Machine-learning estimates, not calculations

Q: What does estimated HSE give for a nearest-neighbor Ca_Hf–Mo_Hf pair in polar orthorhombic HfO2 (space group Pca21) (remark: shallow levels aren't counted)?
A: The charge-state transition level (5−/6−) referenced to the VBM is 5.81 eV.